Formula  Space group  System  Theory  Remark  Result
InBS2  Im-3m, No. 229  -  ML-DFT-r2SCAN  without LO-TO splitting  highest-frequency Γ mode without LO–TO splitting 821 cm^-1
In0.125Al0.875As0.25Sb0.75–Al0.625Ga0.375As0.6875Sb0.3125 heterointerface, coherently strained to (001)-oriented InP  -  -  ML-HSE06 + SOC  this method failed a lab check  valence band step from Al0.625Ga0.375As0.6875Sb0.3125 to In0.125Al0.875As0.25Sb0.75 0.29 eV
OsRh on a-Al2O3  -  -  ML-DFT-r2SCAN  a learned potential made the glass; this method failed a lab check  Φm,eff 4.72 eV
CaB2O4-I  -  -  ML-DFT-r2SCAN  -  electron effective mass 0.55 mₑ
Hg0.1875Mg0.8125S/Ge on InAs(001)  -  -  ML-HSE06 + SOC  this method failed a lab check  conduction band step from Hg0.1875Mg0.8125S to Ge -0.49 eV
Rb2SnBr4  Cmmm  -  ML-r2SCAN+rVV10  -  electron effective mass 0.74 mₑ
BaB2Se6(001) [Cmce]/Te(10-10) [P3121] stack  -  -  ML-r2SCAN+rVV10 with HSE06 band edges  -  valence band step from Te to BaB2Se6 -1.26 eV
Ca7Zn4Sb4Te5  R-3m  (11-20) surface  ML-r2SCAN+rVV10  -  E_surf 0.74 J/m2
1L-MoSi2N4/Cd(0001) interface  -  -  ML-r2SCAN+rVV10  -  energy per unit area to separate the interface into unrelaxed slabs 0.35 J/m2
Sc2SeS2  Immm, No. 71  Sb dopant on a Se site (Sb(Se))  ML-r2SCAN with HSE06 band edges  further charges may be stable  acceptor ionization energy (0/1-) 1.07 eV
MgTeS3  P63, No. 173  S self-interstitial (S(i))  an ML model of the study of a defect (r2SCAN+rVV10, against HSE06's band edges)  further charges may be stable  defect formation energy (DFE) with EF at the center of the band gap, under defect-favoring growth conditions 1.07 eV
Zr3Au  P42/n, No. 86  one gold and one zirconium atom with their lattice sites swapped, charge: 0  ML-DFT-r2SCAN  -  energy required to interchange two atoms on nearby lattice sites 1.45 eV
Mg3OsB4  Pmmm, No. 47  -  ML-r2SCAN, quasi-harmonic to first order  -  αV/3 at 300 K (r2SCAN) 9.3 10⁻⁶/K
BaSnO3  Pm-3m, No. 221  Sb dopant on a Sn site (Sb(Sn))  ML-DFT-HSE06  further charges may be stable  (1+/0) donor level above the valence band 2.57 eV
SrHgS2  R3, No. 146  -  ML-r2SCAN+rVV10  -  estimated band gap 2.30 eV
Hg0.3125Mg0.6875S0.0625Se0.9375–In0.4375Al0.375Ga0.1875P heterointerface, coherently strained to (001)-oriented GaAs  -  -  ML-HSE06 + SOC  this method failed a lab check  conduction band step from Hg0.3125Mg0.6875S0.0625Se0.9375 to In0.4375Al0.375Ga0.1875P 0.61 eV
Sm2YInPd8Au12(001)  P4/n, No. 85  -  ML-RPBE  -  Ead of H using RPBE -0.04 eV
amorphous 39Al2O3-32La2O3-29Y2O3 (mol%)  -  -  ML-DFT-r2SCAN  a learned potential made the glass  static relative permittivity 17.1
M'-YbTaO4(100)  -  from the bulk band edges  ML-DFT-HSE06  -  VBM depth below vacuum 8.57 eV
Os on BAs(001)  -  -  ML-DFT-r2SCAN  -  specific interfacial energy 2.04 J/m2
ZrTa4Ir5  P4/mmm, No. 123  -  ML-DFT-r2SCAN  -  ΔHf -0.68 eV atom⁻¹
amorphous Sb25S75  -  -  ML-r2SCAN+D3  a learned potential made the glass  energy of formation per atom -0.06 eV atom⁻¹
YPt3(110) [Pm-3m]/KNbO3(010) [Amm2] interface  -  -  ML-r2SCAN+rVV10  this method failed a lab check  W_sep 1.61 J/m2
GaPO4(20-23)  P3121, No. 152  -  an ML model of the study of adsorption in HSE06 (starting from r2SCAN's structures)  -  adsorption energy E_ads of F at the HSE06 level 1.34 eV